Machine-learning estimates, not calculations

According to estimated r2SCAN+rVV10, a film of hexagonal Pd2Ge (11-21) on tetragonal MoO2 (100) has an ideal work of separation (W_sep) of 1.02 J/m². According to estimated r2SCAN+rVV10, a film of trigonal AgScSe2 (10-10) on orthorhombic GeSe (100) has an ideal work of separation (W_sep) of 0.33 J/m². At the estimated r2SCAN+rVV10 level, P-3m1 TiSe2(0001) on P42/mnm MgTa2O6(100) (remark: this method failed a lab check: work of separation) shows an ideal work of separation (W_sep) of 0.26 J/m². According to estimated r2SCAN+rVV10, a film of α-Pa (110) on tetragonal AgAlS2 (101) (remark: this method failed a lab check: work of separation) has an ideal work of separation (W_sep) of 2.31 J/m².